Y3Nb8AlPt24 (P1, #1) | ML-r²SCAN | plasma frequency 2.00 eV
Sr2SeBr2 (P-3m1, #164), temperature: 300 | ML-r2SCAN+rVV10 | mean lattice thermal conductivity with one isotope of each element at 300 K by the Boltzmann equation in r2SCAN 2.57 W/(m K)
CsGdMo2O8 (P2/c, #13) | ML-r²SCAN | mean electron mass 4.5 m_e
palladium tetrafluoride (PdF4) (Fdd2, #43), F self-interstitial | ML-DD-RSH-CAM (remark: further charges may be stable) | transition level above valence band (0/-1) 3.87 eV
LiWO3Cl (C2/m, #12) | ML-r2SCAN+rVV10 | mean electron mass 3.4 m_e
(001)-oriented Sr5Ga2Sn surface (I4/mcm, #140) | an ML model of the study of adsorption in HSE06 (starting from r2SCAN's structures) | adsorption energy of OH by HSE06 -2.00 eV
Si2SnSb8Te7S10 (P1, #1) | ML-r2SCAN+rVV10 | energy of formation -0.27 eV/atom
(102)-oriented ordered CdSe0.25S0.75 surface (I-42m, #121) | ML-r2SCAN+rVV10 | ionization energy 6.19 eV
Ag2CdGeSe4 (I-42m), Fe on Cd's site | ML-HSE (remark: further charges may be stable) | transition level above valence band (+1/0) 0.08 eV
Zn(0001) on a ZnWO4(010) substrate | ML-r2SCAN+rVV10 with HSE06 band edges | electron barrier 0.51 eV
In0.9375Ga0.0625As/AlP on In0.375Al0.625As(001) | ML-HSE06 + SOC (remark: this method failed a lab check) | electron barrier from the first layer into the second 0.41 eV
(211)-oriented MgPdZn2 surface (I4/mmm, #139) | an ML model of the study of adsorption in HSE06 (starting from r2SCAN's structures) | adsorption energy of H by HSE06 -0.15 eV